Estimates for ideal, clean interfaces

Q: What does ML-r²SCAN+rVV10 give for Li(110) on ZnGa2O4(001) (spinel structure) (remark: this method failed a lab check: a work of adhesion's change between two substrates)?
A: The W_sep is 2.09 J/m².

Q: What does ML-r²SCAN+rVV10 give for P42/mnm SnO2(110) on I4/mmm Rb2HgO2(001)?
A: The W_sep is 0.46 J/m².

Q: What does ML-r²SCAN+rVV10 give for cotunnite-type BaH2 (011) with a tetragonal MgF2 (110) overlayer?
A: The W_sep is 0.85 J/m².

Task: estimate the ML-r²SCAN+rVV10 result for 6H SiC (10-10) with a hexagonal Ti (10-10) overlayer (remark: this method failed a lab check: work of separation).
Answer: W_sep 4.75 J/m²

Q: What does ML-r²SCAN+rVV10 give for hexagonal YGa2 (11-20) with a P-Ti3AlC (100) overlayer?
A: The W_sep is 2.91 J/m².

Task: estimate the ML-r²SCAN+rVV10 result for cubic Mg3NF3 (100) with a tetragonal Ba2SnO4 (001) overlayer.
Answer: W_sep 2.03 J/m²

Q: What does ML-r²SCAN+rVV10 give for cubic Pd13Te3 (111) with a fluorite-type PtIn2 (111) overlayer?
A: The W_sep is 2.96 J/m².

Q: What does ML-r²SCAN+rVV10 give for Fd-3m NdPt2(110) on Fm-3m Mg2Ge(110) (remark: this method failed a lab check: work of separation)?
A: The W_sep is 2.39 J/m².

Q: What does ML-r²SCAN+rVV10 give for trigonal CaCd2As2 (0001) with a hexagonal Si3N4 (10-10) overlayer?
A: The W_sep is 1.54 J/m².

Task: estimate the ML-r²SCAN+rVV10 result for antifluorite Rh2P (111) with an orthorhombic YGe (111) overlayer.
Answer: W_sep 2.54 J/m²

Q: What does ML-r²SCAN+rVV10 give for tetragonal CuAu (001) with an orthorhombic NiGe (101) overlayer?
A: The W_sep is 3.09 J/m².

Q: What does ML-r²SCAN+rVV10 give for hexagonal Hf (0001) with an inverse perovskite Ti3InN (110) overlayer?
A: The W_sep is 3.8 J/m².

Task: estimate the ML-r²SCAN+rVV10 result for the LaGaO3 (120) (orthorhombic perovskite type)–Tl (0001) interface (remark: this method failed a lab check: a work of adhesion's change between two substrates).
Answer: W_sep 0.65 J/m²

Task: estimate the ML-r²SCAN+rVV10 result for hexagonal Ru (10-11) with a cubic LuMg (111) overlayer.
Answer: W_sep 3.85 J/m²

Q: What does ML-r²SCAN+rVV10 give for the Re-ended ReB2 (0001) (rhenium diboride type)–Pd (111) interface (remark: this method has passed no lab check, and failed one on pairs that react)?
A: The W_sep is 4.95 J/m².

Task: estimate the ML-r²SCAN+rVV10 result for hexagonal CdSe (0001)B with a hexagonal Hf3Al3C5 (0001) overlayer (remark: this method failed a lab check: work of separation).
Answer: W_sep 1.98 J/m²